Surrogate-model predictions

{"compound": "AcH2(111) on a BeS(111)B substrate", "method": "surrogate r2SCAN+rVV10", "remark": "this method failed a lab check: work of separation", "work of separation [J/m²]": 1.06}
{"compound": "TbHg(111) on a GeSe(100) substrate", "method": "surrogate r2SCAN+rVV10", "remark": "this method failed a lab check: work of separation", "work of separation [J/m²]": 2.02}
{"compound": "CuAu(101) on an YSe(100) substrate", "method": "surrogate r2SCAN+rVV10", "work of separation [J/m²]": 1.85}
{"compound": "Fd-3m PrPt2(110) on P4/mbm Nb3B2(110)", "method": "surrogate r2SCAN+rVV10", "work of separation [J/m²]": 4.05}
{"compound": "ZnAs(100) on a CdP2(100) substrate", "method": "surrogate r2SCAN+rVV10", "work of separation [J/m²]": 0.82}
{"compound": "Nb2Se(001) on an Ag4SiO4(111) substrate", "method": "surrogate r2SCAN+rVV10", "remark": "this method failed a lab check: work of separation", "work of separation [J/m²]": 1.45}
{"compound": "HfC(100) on an Ag2O(100) substrate", "method": "surrogate r2SCAN+rVV10", "remark": "this method failed a lab check: work of separation", "work of separation [J/m²]": 2.44}
{"compound": "P63/mmc PtSb(10-10) on P63/mmc MoTe2(0001)", "method": "surrogate r2SCAN+rVV10", "remark": "this method failed a lab check: work of separation", "work of separation [J/m²]": 0.35}
{"compound": "Ni3B(001) on a cubic La(100) substrate", "method": "surrogate r2SCAN+rVV10", "work of separation [J/m²]": 3.75}
{"compound": "Im-3m Fe(110) on Pmn21 Cu3PSe4(010)", "method": "surrogate r2SCAN+rVV10", "remark": "this method failed a lab check: work of separation", "work of separation [J/m²]": 2.12}
{"compound": "PrHg(100) on a ZnFe2O4(100) substrate", "method": "surrogate r2SCAN+rVV10", "remark": "this method failed a lab check: work of separation", "work of separation [J/m²]": 3.89}
{"compound": "V(100) on a ThO2(110) substrate", "method": "surrogate r2SCAN+rVV10", "remark": "this method failed a lab check: work of separation", "work of separation [J/m²]": 1.66}
{"compound": "LaNi2(111) on a Cs2HgO2(001) substrate", "method": "surrogate r2SCAN+rVV10", "remark": "this method failed a lab check: work of separation", "work of separation [J/m²]": 0.79}
{"compound": "BaTe2(101) on a GdNbO4(110) substrate", "method": "surrogate r2SCAN+rVV10", "work of separation [J/m²]": 0.74}
{"compound": "Zr5Te4(110) on a RuB2(100) substrate", "method": "surrogate r2SCAN+rVV10", "work of separation [J/m²]": 1.87}
{"compound": "P4mm BaTiO3(100) on Fm-3m Li2Te(111)", "method": "surrogate r2SCAN+rVV10", "work of separation [J/m²]": 1.01}
{"compound": "PrHg(111) on a Ti2AlC(0001) substrate", "method": "surrogate r2SCAN+rVV10", "work of separation [J/m²]": 2.71}
{"compound": "Fm-3m Au(111) on P4/nmm LaOF(100)", "method": "surrogate r2SCAN+rVV10", "remark": "this method failed a lab check: work of separation", "work of separation [J/m²]": 0.72}
{"compound": "AgCoO2(0001) on an AlGa3N4(010) [wurtzite (11-20)] substrate", "method": "surrogate r2SCAN+rVV10", "work of separation [J/m²]": 1.98}
{"compound": "Pnma ZrPtGe(100) on Fd-3m LaRu2(100)", "method": "surrogate r2SCAN+rVV10", "work of separation [J/m²]": 3.74}
{"compound": "Ga(010) on a Hf-terminated SrHfO3(101) (orthorhombic perovskite type) substrate", "method": "surrogate r2SCAN+rVV10", "remark": "this method failed a lab check: a work of adhesion's change between two substrates", "work of separation [J/m²]": 0.86}
{"compound": "Imm2 Cu2GeTe3(010) on Fm-3m MgSe(100)", "method": "surrogate r2SCAN+rVV10", "remark": "this method failed a lab check: work of separation", "work of separation [J/m²]": 0.28}
{"compound": "I4/mcm Ni2B(211) on R-3 SbI3(10-11)", "method": "surrogate r2SCAN+rVV10", "remark": "this method failed a lab check: work of separation", "work of separation [J/m²]": 1.63}
{"compound": "AgCoO2(10-10) on an AgAlO2(10-10) substrate", "method": "surrogate r2SCAN+rVV10", "work of separation [J/m²]": 2.7}
{"compound": "Pd3Te2(010) on a LaInO3(100) substrate", "method": "surrogate r2SCAN+rVV10", "remark": "this method failed a lab check: work of separation", "work of separation [J/m²]": 1.05}
{"compound": "BeTe(100) on a CsPbCl3(100) substrate", "method": "surrogate r2SCAN+rVV10", "work of separation [J/m²]": 0.98}
{"compound": "δ-NbN(100) on a MgB7(001) substrate", "method": "surrogate r2SCAN+rVV10", "remark": "this method failed a lab check: work of separation", "work of separation [J/m²]": 2.23}
{"compound": "FeAl6(100) on a ScNiBi(110) substrate", "method": "surrogate r2SCAN+rVV10", "remark": "this method failed a lab check: work of separation", "work of separation [J/m²]": 2.23}
{"compound": "TiAl(101) on a Ba2MgWO6(110) substrate", "method": "surrogate r2SCAN+rVV10", "remark": "this method failed a lab check: work of separation", "work of separation [J/m²]": 1.7}
{"compound": "SrMg(111) on a Ru5Si3(010) substrate", "method": "surrogate r2SCAN+rVV10", "work of separation [J/m²]": 2.75}
{"compound": "Zn(0001) on a BN(0001) (layered boron nitride structure) substrate", "method": "surrogate r2SCAN+rVV10", "remark": "this method failed its lab check", "work of separation [J/m²]": 0.3}
{"compound": "HfB12(110) on a SrMg(100) substrate", "method": "surrogate r2SCAN+rVV10", "work of separation [J/m²]": 3.1}